Estimates for ideal, clean interfaces

When a tungsten diselenide (0001) [P63/mmc]/hafnium oxide (010) [Pbca] junction is calculated with ML-predicted r2SCAN+rVV10, the work per unit area to separate the interface into two free surfaces is 0.3 J m-2.
We ran ML-predicted r2SCAN+rVV10 on a TmTl(110) [Pm-3m]/dicalcium silicate (010) [Pnma] junction (remark: this method failed a lab check: work of separation) and found that its work per unit area to separate the interface into two free surfaces is 1.5 J m-2.
We ran ML-predicted r2SCAN+rVV10 on P63/mmc Ta2GaC(0001) on Fd-3m YRh2(111) and found that its work per unit area to separate the interface into two free surfaces is 4 J m-2.
We ran ML-predicted r2SCAN+rVV10 on an YPd3(100) [Pm-3m]/cobalt monoboride (110) [Pnma] junction and found that its work per unit area to separate the interface into two free surfaces is 3.8 J m-2.
When a niobium phosphide (101) [I41md]/ScPdSb(110) [F-43m] junction is calculated with ML-predicted r2SCAN+rVV10 (remark: this method failed a lab check: work of separation), the work per unit area to separate the interface into two free surfaces is 2.1 J m-2.
We ran ML-predicted r2SCAN+rVV10 on Fd-3m ScNi2(111) on I4/mmm Pa(110) and found that its work per unit area to separate the interface into two free surfaces is 4.4 J m-2.
When P6/mmm NbB2(10-11) on P63/mmc Ho(10-10) is calculated with ML-predicted r2SCAN+rVV10, the work per unit area to separate the interface into two free surfaces is 3.3 J m-2.
We ran ML-predicted r2SCAN+rVV10 on Pm-3m TmIn3(110) on Fm-3m Al(100) and found that its work per unit area to separate the interface into two free surfaces is 1.7 J m-2.
We ran ML-predicted r2SCAN+rVV10 on a ScPt(111) [Pm-3m]/tin dioxide (100) [P42/mnm] junction (remark: this method failed a lab check: work of separation) and found that its work per unit area to separate the interface into two free surfaces is 2.7 J m-2.
We ran ML-predicted r2SCAN+rVV10 on Fm-3m KBr(100) on F-43m HfPdSn(110) and found that its work per unit area to separate the interface into two free surfaces is 0.5 J m-2.
When a SrNb4O6(001) [P4/mmm]/nickel diantimonide (101) [Pnnm] junction is calculated with ML-predicted r2SCAN+rVV10, the work per unit area to separate the interface into two free surfaces is 1.3 J m-2.
We ran ML-predicted r2SCAN+rVV10 on Cmcm CaAg(001) on P63/mmc NiAs(10-10) and found that its work per unit area to separate the interface into two free surfaces is 2 J m-2.